Estimated by a model fitted to DFT

monoclinic HfO2 (P21/c), interstitial Cu next to interstitial vanadium (V, which isn't a vacancy)
functional: ML-DFT-HSE06
binding energy (positive if they attract) (Cu_i(+1) + vanadium_i(+1) → Cu_i–vanadium_i(+2)): 0.23 eV

4H-SiC, complex of Mg on the C site and Si on the C site
functional: ML-HSE06
binding energy (Fermi level at the conduction band's bottom): -0.1 eV